Q: What does ML-r²SCAN with HSE06 band edges give for N on O's site in CsAsO3 (space group Cmce) (in the growth that favours it most) (remark: further charges may be stable)?
A: The defect formation energy with EF halfway between the VBM and CBM is 3.58 eV.

Task: estimate the ML-PBEsol result for the (111) surface of VNi14Ge (space group P4/mmm).
Answer: γ_surf 2.42 J/m²

Q: What does ML-r2SCAN give for non-crystalline Zr–N (74 at.% Zr and 26 at.% N) (remark: a learned potential made the glass)?
A: The per-atom formation energy is -0.81 eV per atom.

Task: estimate the ML-r2SCAN result for LaF3 (space group P-3c1) (remark: without LO-TO splitting).
Answer: ω_max(Γ) 435 cm⁻¹